# Neural-network predictions

- LaInO3–BaGe0.75Ti0.25O3 heterointerface, strained to LaScO3 (001): an ML model of a dielectric-dependent hybrid + spin-orbit coupling (remark: this method failed a lab check) conduction band discontinuity ΔE_c (positive if higher in BaTi0.25Ge0.75O3) -1.98 eV